# Surrogate-model predictions

ML-r2SCAN on a learned potential's paths run on CaRu (Pm-3m), Ca migration by the vacancy mechanism, path: the easiest finished: barrier height for migration = 0.45 eV
ML-r2SCAN+rVV10 on a learned potential's paths run on lead tin telluride PbSn3Te4 (#221), tin diffusion via vacancies, ion charge: 2, path: the easiest finished: barrier height for migration = 1.34 eV
ML-r2SCAN on a learned potential's paths run on Sc-Fe-Ir compound Sc2Fe3Ir (#166), iron diffusion via vacancies, path: the easiest finished: barrier height for migration = 1.22 eV
ML-r2SCAN on a learned potential's paths run on Ni-Rh compound Ni3Rh2 (#187), nickel hopping between interstitial positions, path: the easiest finished: barrier height for migration = 0.33 eV
ML-r2SCAN on a learned potential's paths run on C4H6O6 (P21), O migration by the vacancy mechanism, charge: -2, path: the easiest finished: barrier height for migration = 0.78 eV
ML-HSE06 on a learned potential's paths run on LiSb3O8 (#15), lithium diffusion via vacancies, ion charge: 1, path: the easiest finished: barrier height for migration = 1.76 eV
ML-r2SCAN on a learned potential's paths run on C5H4BrNO (#33), oxygen diffusion via vacancies, ion charge: -2, path: the easiest finished: barrier height for migration = 1.01 eV
ML-r2SCAN+rVV10 on a learned potential's paths run on SrB3S4 (#11), strontium diffusion via vacancies, ion charge: 2, path: the easiest finished: barrier height for migration = 1.30 eV
ML-r2SCAN+rVV10 on a learned potential's paths run on lithium magnesium aluminum phosphide LiMgAlP2 (#82), aluminum hopping between interstitial positions, ion charge: 3, path: the easiest finished: barrier height for migration = 1.04 eV
ML-HSE06 on a learned potential's paths run on GdTi2In7Ni2O18 (#12), oxygen diffusion via vacancies, ion charge: -2, path: the easiest finished: barrier height for migration = 0.72 eV
ML-HSE06 on a learned potential's paths run on Li2AlGaS4 (I-4), Li migration by the vacancy mechanism, charge: 1, path: the easiest finished: barrier height for migration = 0.68 eV
ML-r2SCAN+U on a learned potential's paths run on BaMg(TeO3)2 (#205), barium diffusion via vacancies, ion charge: 3, path: the easiest finished: barrier height for migration = 1.95 eV
ML-r2SCAN on a learned potential's paths run on Y-Hf-Ti-Ru compound YHf2TiRu4 (#166), titanium diffusion via vacancies, path: the easiest finished: barrier height for migration = 2.57 eV
ML-r2SCAN on a learned potential's paths run on SnS (Pnma), Sn migration by the interstitial mechanism, charge: 2, path: the easiest finished: barrier height for migration = 0.23 eV
ML-HSE06 on a learned potential's paths run on Ba2RuO5 (Pnma), Ba migration by the vacancy mechanism, charge: 2, path: the easiest finished: barrier height for migration = 1.00 eV
ML-r2SCAN on a learned potential's paths run on cubic Ag3PO4, silver diffusion via vacancies, ion charge: 1, path: the easiest finished: barrier height for migration = 0.03 eV
ML-r2SCAN on a learned potential's paths run on BiScS3 (R3c), Sc migration by the interstitial mechanism, charge: 3, path: the easiest finished: barrier height for migration = 1.79 eV
ML-r2SCAN on a learned potential's paths run on copper vanadium sulfide CuVS3 (#148), copper diffusion via vacancies, ion charge: 1, path: the easiest finished: barrier height for migration = 0.65 eV
ML-r2SCAN on a learned potential's paths run on C4H16I4N2O2Sn (P21/c), H migration by the vacancy mechanism, charge: 2, path: the easiest finished: barrier height for migration = 0.45 eV
ML-r2SCAN on a learned potential's paths run on Ni2In3 (P-3m1), In migration by the interstitial mechanism, path: the easiest finished: barrier height for migration = 0.39 eV
ML-HSE06 on a learned potential's paths run on MgAs2F12 (P-1), Mg migration by the interstitial mechanism, charge: 2, path: the easiest finished: barrier height for migration = 1.49 eV
ML-r2SCAN on a learned potential's paths run on rubidium strontium uranium oxide Rb2Sr2UO6 (#12), rubidium diffusion via vacancies, ion charge: 2, path: the easiest finished: barrier height for migration = 0.75 eV
ML-r2SCAN on a learned potential's paths run on beryllium tin oxide Be2SnO4 (#74), oxygen diffusion via vacancies, ion charge: -2, path: the easiest finished: barrier height for migration = 1.24 eV
ML-HSE06 on a learned potential's paths run on copper technetium phosphide CuTcP8 (#6), technetium diffusion via vacancies, ion charge: 2, path: the easiest finished: barrier height for migration = 3.13 eV
ML-r2SCAN on a learned potential's paths run on Na2Ni(CO3)2 (#148), oxygen diffusion via vacancies, ion charge: -2, path: the easiest finished: barrier height for migration = 0.85 eV
ML-HSE06 on a learned potential's paths run on barium hafnium oxide BaHf4O9 (#72), barium diffusion via vacancies, ion charge: 2, path: the easiest finished: barrier height for migration = 1.68 eV
ML-HSE06 on a learned potential's paths run on Zn4S3Se (#215), zinc hopping between interstitial positions, ion charge: 2, path: the easiest finished: barrier height for migration = 0.66 eV
ML-HSE06 on a learned potential's paths run on Ba4Hg(CN2)4F2 (P21/c), F migration by the vacancy mechanism, charge: -1, path: the easiest finished: barrier height for migration = 1.52 eV
ML-r2SCAN on a learned potential's paths run on CdSiP2 chalcopyrite, cadmium hopping between interstitial positions, ion charge: 2, path: the easiest finished: barrier height for migration = 0.16 eV
ML-HSE06 on a learned potential's paths run on Rb2Bi2(SeO3)3F2 (#8), rubidium diffusion via vacancies, ion charge: 1, path: the easiest finished: barrier height for migration = 0.83 eV
ML-r2SCAN on a learned potential's paths run on W3Cu3B (Fd-3m), Cu migration by the interstitial mechanism, path: the easiest finished: barrier height for migration = 0.45 eV
ML-r2SCAN+rVV10 on a learned potential's paths run on lithium indium sulfide LiInS2 (#166), sulfur hopping between interstitial positions, path: the easiest finished: barrier height for migration = 0.45 eV